# Estimates from a network trained on simulations (not first-principles results)

Q: What does ML-r2SCAN give for CuZn2O3 [Cc] (remark: without LO-TO splitting)?
A: The highest-frequency Γ mode without LO–TO splitting is 565 cm⁻¹.

Q: What does ML-r2SCAN give for Ru$_{9}$Si$_{2}$Ti$_{3}$Y$_{3}$ [P$\bar{6}$2m]?
A: The E$_{f}$ is -0.58 eV per atom.